Estimates for ideal, clean interfaces

ML-estimated r2SCAN+rVV10 run on P63/mmc La(0001) on C2/m TaAs2(10-1) finished: work of separation = 2.68 J/m²